| formula | space group | theory | electron effective mass [m_e] |
|---|---|---|---|
| Cs2Hf4Mg3CrN9 | No. 187 | ML-r2SCAN | 0.81 |